# A fitted model's guesses for possibly hypothetical materials

With ML-HSE06, we obtain for the (011) surface of CsK2RbHfO4 (space group Immm) (from the bulk band edges) an ionisation energy of 3.75 eV.

With ML-r2SCAN, we obtain for the K₃C₆O₂N₈H(001) surface (space group C2/c) (from the bulk band edges) an ionisation energy of 6.20 eV.

With ML-HSE06, we obtain for the (103) surface of AgIn5S8 (space group P-42m) (from the bulk band edges) an ionisation energy of 6.55 eV.

With ML-r2SCAN, we obtain for the AuScSnS₃(001) surface (space group Pnma) (from the bulk band edges) an ionisation energy of 4.90 eV.

Calculations on the Cd₁₂Zn₃GeS₁₆(100) surface (space group I4̄3m) (from the bulk band edges) with ML-r2SCAN+rVV10 yield an ionisation energy of 5.21 eV.

Calculations on the LiYOSe(113) surface (space group P4/nmm) (from the bulk band edges) with ML-HSE06 yield an ionisation energy of 5.33 eV.

Calculations on the ordered Ga₀.₅Al₀.₅As(101) surface (space group I4̄2d) (from the bulk band edges) with ML-r2SCAN+rVV10 yield an ionisation energy of 5.14 eV.

Calculations on the Zr(AsO₄)F(110) surface (space group C2/m) (from the bulk band edges) with ML-r2SCAN yield an ionisation energy of 9.51 eV.

Calculations on the GeAs₄Te₇(101̄4) surface (space group P3̄m1) (from the bulk band edges) with ML-HSE06 yield an ionisation energy of 4.71 eV.

With ML-HSE06, we obtain for the (010) surface of Sr2BiTaO6 (space group P21/c) (from the bulk band edges) an ionisation energy of 5.74 eV.

Calculations on the (101) surface of Ba2TaCuSnTe6 (space group Pnma) (from the bulk band edges) with ML-r2SCAN yield an ionisation energy of 4.65 eV.

Calculations on the Ba₃Ca₂Si₂N₆(021) surface (space group C2/c) (from the bulk band edges) with ML-HSE06 yield an ionisation energy of 2.14 eV.

Calculations on the (231) surface of Rb10Te4S (space group I4/m) (from the bulk band edges) with ML-HSE06 yield an ionisation energy of 3.72 eV.

Calculations on the (11-20) surface of ZnCdTe2 (space group R3m) (from the bulk band edges) with ML-r2SCAN+rVV10 yield an ionisation energy of 5.39 eV.

Calculations on the SrAu₂F₈(010) surface (space group P2₁/c) (from the bulk band edges) with ML-HSE06 yield an ionisation energy of 10.42 eV.

With ML-HSE06, we obtain for the C₁₆H₁₄N₂O₃S₂(001) surface (space group P1̄) (from the bulk band edges) an ionisation energy of 5.70 eV.

Calculations on the apatite-type Ba₅Os₃O₁₅Cl(213̄0) surface (from the bulk band edges) with ML-HSE06 yield an ionisation energy of 4.86 eV.

Calculations on the Ag₂GeS₃(012) surface (space group P2₁/c) (from the bulk band edges) with ML-HSE06 yield an ionisation energy of 6.41 eV.

With ML-HSE06, we obtain for the NbSiF₆(0001) surface (space group R3̄) (from the bulk band edges) an ionisation energy of 6.23 eV.

With ML-r2SCAN+U, we obtain for the GaMoO₄(112̄) surface (space group P2₁/c) (from the bulk band edges) an ionisation energy of 6.90 eV.

With ML-HSE06, we obtain for the Sr₃SiAs₄(120) surface (space group Pnma) (from the bulk band edges) an ionisation energy of 3.82 eV.

With ML-r2SCAN+rVV10, we obtain for the (001) surface of KErGeS4 (space group P212121) (from the bulk band edges) (remark: 4f levels left out) an ionisation energy of 4.37 eV.

Calculations on the LaVO₄(100) surface (space group I4₁/amd) (from the bulk band edges) with ML-HSE06 yield an ionisation energy of 8.38 eV.

Calculations on the C₃H₇NO₄(100) surface (space group Pna2₁) (from the bulk band edges) with ML-HSE06 yield an ionisation energy of 7.31 eV.